We used a machine-learned model to estimate what the named method would give for every value below; these are not calculations or measurements. Some random noise has been added.

In this work, the interstitial-to-cluster binding energy for a single Al4V defect in diamond-cubic germanium with an extra copper atom between lattice sites attached (remark: all defects neutral) at the surrogate HSE06 level is 1.8 eV.
Note on the a-B0.9Hf0.1O1.55/Si (001) interface with the carbon-on-Si substitution (remark: an idealized interface; a learned potential made the glass): interface segregation energy (lowest-energy interface site minus semiconductor bulk site) with surrogate r²SCAN is -1.2 eV.
For the complex formed when the hafnium interstitial joins a vacancy with one Se on neighbouring lattice sites in diamond-cubic Ge (Fd-3m), surrogate HSE06 gives the interstitial trapping energy (energy before capture minus energy after, neutral charge states throughout) as 2.9 eV.
Checked the surrogate r²SCAN segregation energy (minimum dopant energy over interface sites minus its energy within the semiconductor) for selenium on a host lattice site in the interfacial region of BeAu/Si (111) (remark: an idealized interface) and got -1.4 eV.
Checked the surrogate HSE06 E_bind (neutral defects, positive means attraction) for a defect pair of a substitutional W dopant and a substitutional Ru dopant in diamond cubic Si (No. 227) and got 1.38 eV.
The interfacial segregation energy obtained with surrogate r²SCAN for the Ni_i defect at the plane of contact between WP2 (relaxed from COD 1537273) and Si (111) (remark: an idealized interface) is -1.7 eV.
Note that the surrogate HSE06 binding energy (positive if they attract) (between neutral defects) for Fe on Zr's site next to Hf on Si's site in ZrSiO4 (I41/amd) is 0.9 eV.
In the surrogate r²SCAN description of the nitrogen-on-Ge substitution at the plane of contact between Hf3Si2 and Ge (111) (remark: an idealized interface), the segregation energy (negative when the best interface site is more stable than a site inside the semiconductor) is -4.4 eV.
In surrogate r²SCAN, the relaxed work of adhesion associated with the TiN (001)/Al-terminated 211 MAX-structured V2AlC (0001) interface after the addition of 9.3 atoms of titanium per square nanometre (remark: not checked against measurements) is 3.1 J m⁻².
This section concerns Pb (001) deposited over magnesium impurities at 7.3e14 cm⁻² on tugarinovite-structured WO2 (111) (remark: not checked against measurements), whose relaxed separation work (lower of the values for leaving the impurity on the film or on the substrate) in surrogate r²SCAN is 1.2 J m⁻².
The energy of segregation (dopant at the optimal interface site minus dopant in the semiconductor) for one silver atom in an interstitial position at the Ge (001) face beneath a layer of a-AlLaO3 (remark: an idealized interface; a learned potential made the glass), according to surrogate r²SCAN, is about -1.7 eV.
Within the surrogate HSE06 approximation, the pairing energy for neutral defects (energy cost of separating the pair) for In on Si's site next to La on Si's site in zinc-blende SiGe (F-43m, an ordered alloy) takes the value 0.59 eV.
